Estimates, from a fitted model

# ML-estimated fundamental gap [electron volts]; ML-estimated highest phonon frequency [cm⁻¹]
Sr3SnSb2Se8: 0.92 233
AgMg0.97Zn0.03P: 0.95 309
BaK2Nb2O7: 3.36 795
Y2Ge2Se7: 1.64 307
FeAu2BrCl2: 1.99 303
Hf0.9Sn0.1O2: 5.61 775
Al0.96In0.04P: 2.48 454
Nb0.34Ti0.66S2: 0.46 386
Eu2GaOsS6: 1.02 396
K3Al3As4: 1.62 402
Si0.3Ge0.7O2: 5.87 1057
GeNF: 4.24 897
Tl2CdSe2: 1.29 163
Mn1.64Co0.36CuO6H6: 2.72 3332
Cs2Zn3Bi2Se7: 1.49 239
KCeO4: 2.79 790
Cd3.75Mn0.25P2I3 (Pbca): 2.09 325
Ba2MgP2: 1.37 302
Cs2.7Rb0.3AlAs2: 1.39 366
KAlSe2 (R-3m): 3.44 406
KLa0.8Nd0.2Se2 (R-3m): 3.02 178
Cs3Bi1.63Sb0.37Br9: 2.50 201
ScCuI4: 2.39 235
B2Cl2CuN2: 2.22 1777